amorphous Si63B25Al12 oxynitride with 80% N
functional: ML-r2SCAN
remark: a learned potential made the glass
DC dielectric constant: 7.6

amorphous Si73Al22La5 oxide
functional: ML-r2SCAN
remark: a learned potential made the glass
DC dielectric constant: 5.25

melt-quenched amorphous tin zirconium zinc oxide (Zr/(Sn+Zr+Zn) = 0.28, Zn/(Sn+Zr+Zn) = 0.2)
functional: ML-r2SCAN
remark: a learned potential made the glass
DC dielectric constant: 16.7

amorphous P45Ba33Si22 oxide
functional: ML-r2SCAN
remark: a learned potential made the glass
DC dielectric constant: 7.9